Machine-learning estimates, not calculations

ML-predicted r²SCAN+rVV10 gives TiAlN2(110) (P4/mmm) [rock salt (100)] on top of Au(110) (Fm-3m) a work of separation of 1.7 J/m².
ML-predicted r²SCAN+rVV10 predicts that TiSi(001) (Pnma) on top of CaWO4(112) (I4_1/a) (remark: this method failed a lab check: work of separation) has a work of separation of 1.21 J/m².
ML-predicted r²SCAN+rVV10 gives V2AlC(0001) (P6_3/mmc) on top of Ac(100) (Fm-3m) a work of separation of 2.63 J/m².
ML-predicted r²SCAN+rVV10 gives Cr5B3(101) (I4/mcm) on top of Pd(100) (Fm-3m) a work of separation of 4.95 J/m².
ML-predicted r²SCAN+rVV10 gives PtSe2(0001) (P-3m1) on top of VTc(111) (Pm-3m) a work of separation of 2.1 J/m².
ML-predicted r²SCAN+rVV10 gives MgTe(10-10) (P6_3mc) on top of CdS(11-20) (P6_3mc) a work of separation of 0.54 J/m².
ML-predicted r²SCAN+rVV10 predicts that CaMg2As2(10-11) (P-3m1) on top of TlBiTe2(01-12) (R-3m) has a work of separation of 0.45 J/m².
ML-predicted r²SCAN+rVV10 gives ZnGa2O4(111) (Fd-3m) on top of Ba3MgNb2O9(0001) (P-3m1) a work of separation of 3.28 J/m².